Approximate values: calculated results with some random noise added.

The approximate HSE06 + spin-orbit coupling data give the conduction band offset of AlSb with respect to In0.625Al0.375As for In0.625Al0.375As/AlSb on GaSb(001) as 1.05 eV.
At the approximate PBE0 level, the trap level E_t − E_v (-/2-) for an Y dopant on a Ca site paired with a F monovacancy in CaF2 (calcium difluoride) (Fm-3m) (remark: at or just beyond a band edge in HSE06) is 10.2 eV.
Note on antisite N on the O sublattice paired with an O monovacancy in sinoite (disilicon dinitride oxide): pair binding energy for neutral defects (energy released on pairing) with approximate HSE is -0.1 eV.
We consider Mg on Ga's site next to Zn on Ga's site in zinc-blende GaAs (F-43m) (remark: Mg_Ga–Zn_Ga(-1) may not be converged), for which the approximate HSE pair binding energy for Fermi level at the valence band maximum (energy released on pairing) is 0.50 eV.
The approximate r²SCAN ΔE_m for 3D migration for Co interstitial migration in Si (elemental silicon) (neutral, unpaired electrons: 1) is 0.09 eV.
Within the approximate HSE approximation, the barrier to migration along the (0 0 1) plane for N interstitial migration in SiC (carborundum) (P63mc, 4H, neutral, unpaired electrons: 1) takes the value 2.61 eV.
The predicted E_seg relative to the bulk for B for Si in plane 3 (site 1, with 4 Si as neighbours) at a contact of amorphous Ti0.50Si0.50 on Si, sample 16, using approximate r2SCAN (Ansatz, unrelaxed), is about -0.81 eV.
The approximate r2SCAN (VASP, relaxed) functional places the change in n-type Schottky barrier height for Sn for Si in plane 3 (site 3, with 4 Si as neighbours) at a contact of amorphous Y0.33Si0.67 on Si, sample 4 at 0.07 eV.
Here the trap level E_t − E_v (0/-) for a La dopant on a Hf site paired with a Mg dopant on a Hf site in monoclinic hafnium dioxide (P21/c) (remark: the host may rearrange around La_Hf–Mg_Hf(0); the host may rearrange around La_Hf–Mg_Hf(-1)) is given by approximate PBE0 as 0.9 eV.
For reference, the approximate r2SCAN+rVV10 with HSE06 band edges valence band offset of AlInP2 with respect to Sr2Nb2O7 for P-4m2 AlInP2(100) [zincblende (110)] on Cmc21 Sr2Nb2O7(010) is 3.6 eV.
In the approximate HSE description of an As monovacancy in AlAs (aluminium arsenide), the metastable trap level E_t − E_v (3+/2+) is 0.8 eV.
For reference, the approximate r2SCAN+rVV10 with HSE06 band edges valence band offset of Si2CN4 with respect to SrF2 for a Si2CN4 (100)/SrF2 (110) junction is 2.90 eV.
The table lists the approximate r²SCAN energy barrier for migration along [0 0 1] for Zr migration by the interstitial mechanism in GeO2 (P3121, α-quartz, charge +2) (remark: At the highest saddle the closed shell isn't the lowest electronic state) as about 2.4 eV.
The entry for a Hf dopant on a Si site paired with a Si monovacancy in β-trisilicon tetranitride (remark: the host may rearrange around Hf_Si–v_Si(-2); Hf_Si–v_Si can rearrange into a lower defect) records the approximate HSE metastable trap level E_t − E_v (2-/3-) as 3.31 eV.
The entry for a Ta dopant on a Hf site paired with an interstitial H atom in HfZrO4 (hafnium zirconate) (Pc, chemically ordered alloy) records the approximate HSE pair binding energy for neutral defects (energy released on pairing) as 2.39 eV.
Checked the approximate HSE06 + spin-orbit coupling E_seg relative to the bulk for a substitutional carbon impurity at the a-Ti0.62(Si,Ge)0.38-on-Si0.5Ge0.5 contact (sample 1, atomic plane 3, Si site 1, first shell of 2 Ge and 2 Si) and got about -0.17 eV.
The approximate r²SCAN prediction for the Q (diffusion) of diffusion of the Cr_Al-V_Al complex in Al (aluminium) (remark: The lowest form has the vacancy as far from the guest as the definition allows, so they may repel, and be kept together only by the definition) is 2.6 eV.
